{"compound": "P21 Te2O5(001) on Ia-3 La2O3(110)", "method": "ML-r2SCAN+rVV10", "remark": "this method failed a lab check", "work of separation (WoS) [J m⁻²]": 1.10}
{"compound": "NbSb2(001) deposited on InGa3N4(010) [wurtzite (11-20)]", "method": "ML-r2SCAN+rVV10", "remark": "this method failed a lab check", "work of separation (WoS) [J m⁻²]": 2.37}
{"compound": "cubic LaAlO3(110) deposited on NbB(010), fit 3", "method": "ML-r2SCAN+rVV10", "remark": "this method failed a lab check", "work of separation (WoS) [J m⁻²]": 2.40}
{"compound": "P63mc AlN(10-10) on I-42d AgAlTe2(101)", "method": "ML-r2SCAN+rVV10", "remark": "this method failed a lab check", "work of separation (WoS) [J m⁻²]": 1.08}
{"compound": "fcc Co(111) deposited on Zn2SnO4(101) [spinel (111)]", "method": "ML-r2SCAN+rVV10", "remark": "this method failed a lab check", "work of separation (WoS) [J m⁻²]": 1.71}
{"compound": "Pt(100) deposited on Bi2GeTe4(0001)", "method": "ML-r2SCAN+rVV10", "remark": "this method failed a lab check", "work of separation (WoS) [J m⁻²]": 2.04}
{"compound": "Co2B(110) deposited on cubic TaN(100), fit 2", "method": "ML-r2SCAN+rVV10", "remark": "this method failed a lab check", "work of separation (WoS) [J m⁻²]": 3.58}
{"compound": "Fm-3m YN(100) on R-3m LiRhO2(0001)", "method": "ML-r2SCAN+rVV10", "remark": "this method failed a lab check", "work of separation (WoS) [J m⁻²]": 1.13}
{"compound": "PaIr3(110) deposited on V(100)", "method": "ML-r2SCAN+rVV10", "remark": "this method failed a lab check", "work of separation (WoS) [J m⁻²]": 6.07}
{"compound": "TmAu(110) deposited on tetragonal YSi2(001)", "method": "ML-r2SCAN+rVV10", "remark": "this method failed a lab check", "work of separation (WoS) [J m⁻²]": 2.20}
{"compound": "TlI(111) deposited on IrF3(01-12)", "method": "ML-r2SCAN+rVV10", "remark": "this method failed a lab check", "work of separation (WoS) [J m⁻²]": 1.09}
{"compound": "CdCl2(0001) deposited on Ca2AsI(0001), fit 2", "method": "ML-r2SCAN+rVV10", "remark": "this method failed a lab check", "work of separation (WoS) [J m⁻²]": 0.12}
{"compound": "Pnma GaO2H(100) on Fm-3m CaS(100)", "method": "ML-r2SCAN+rVV10", "remark": "this method failed a lab check", "work of separation (WoS) [J m⁻²]": 0.53}
{"compound": "SrSb2O6(11-20) deposited on Ti2AlC(0001)", "method": "ML-r2SCAN+rVV10", "remark": "this method failed a lab check", "work of separation (WoS) [J m⁻²]": 5.43}
{"compound": "ZrH2(101) deposited on Ti3SiC2(0001)", "method": "ML-r2SCAN+rVV10", "remark": "this method failed a lab check", "work of separation (WoS) [J m⁻²]": 3.41}
{"compound": "rhombohedral GeTe(11-20) deposited on CsICl2(01-12)", "method": "ML-r2SCAN+rVV10", "remark": "this method failed a lab check", "work of separation (WoS) [J m⁻²]": 0.29}
{"compound": "LaNbO4(110) deposited on BaCu2S2(100), fit 3", "method": "ML-r2SCAN+rVV10", "remark": "this method failed a lab check", "work of separation (WoS) [J m⁻²]": 1.20}
{"compound": "R-3m PdCoO2(0001) on R3m BaTiO3(11-20)", "method": "ML-r2SCAN+rVV10", "remark": "this method failed a lab check", "work of separation (WoS) [J m⁻²]": 2.01}
{"compound": "ErMg(100) deposited on cubic ZnS(110), fit 3", "method": "ML-r2SCAN+rVV10", "remark": "this method failed a lab check", "work of separation (WoS) [J m⁻²]": 2.43}
{"compound": "Fm-3m Xe(100) on Pmc21 AlGaN2(010) [wurtzite (10-10)]", "method": "ML-r2SCAN+rVV10", "remark": "this method failed a lab check", "work of separation (WoS) [J m⁻²]": 0.22}
{"compound": "TiSi(001) deposited on FePt(101)", "method": "ML-r2SCAN+rVV10", "remark": "this method failed a lab check", "work of separation (WoS) [J m⁻²]": 3.45}
{"compound": "NbSi2(0001) deposited on Cu3TaTe4(100)", "method": "ML-r2SCAN+rVV10", "remark": "this method failed a lab check", "work of separation (WoS) [J m⁻²]": 1.25}
{"compound": "tetragonal MoO2(101) deposited on Zn2PN3(100)", "method": "ML-r2SCAN+rVV10", "remark": "this method failed a lab check", "work of separation (WoS) [J m⁻²]": 2.18}
{"compound": "R-3m KLuS2(10-11) on P-4m2 CdZnTe2(100) [zincblende (110)]", "method": "ML-r2SCAN+rVV10", "remark": "this method failed a lab check", "work of separation (WoS) [J m⁻²]": 0.40}
{"compound": "V3B2(100) deposited on VFeSb(110)", "method": "ML-r2SCAN+rVV10", "remark": "this method failed a lab check", "work of separation (WoS) [J m⁻²]": 4.28}
{"compound": "hexagonal Co(0001) deposited on GeSb2Te4(0001)", "method": "ML-r2SCAN+rVV10", "remark": "this method failed a lab check", "work of separation (WoS) [J m⁻²]": 1.31}
{"compound": "Au(111) deposited on MgSe(100)", "method": "ML-r2SCAN+rVV10", "remark": "this method failed a lab check", "work of separation (WoS) [J m⁻²]": 0.81}
{"compound": "YScO3(001) deposited on ZnF2(110), fit 4", "method": "ML-r2SCAN+rVV10", "remark": "this method failed a lab check", "work of separation (WoS) [J m⁻²]": 1.91}
{"compound": "ScSe(100) deposited on NdPt2(111)", "method": "ML-r2SCAN+rVV10", "remark": "this method failed a lab check", "work of separation (WoS) [J m⁻²]": 1.93}
{"compound": "PtIn2(111) deposited on LaGaO3(110)", "method": "ML-r2SCAN+rVV10", "remark": "this method failed a lab check", "work of separation (WoS) [J m⁻²]": 0.88}
{"compound": "Cmce Ga(100) on Pm-3m NbIr3(111)", "method": "ML-r2SCAN+rVV10", "remark": "this method failed a lab check", "work of separation (WoS) [J m⁻²]": 3.65}
{"compound": "Nb3Si2(100) deposited on TiO2(101) [P42/mnm], fit 2", "method": "ML-r2SCAN+rVV10", "remark": "this method failed a lab check", "work of separation (WoS) [J m⁻²]": 2.28}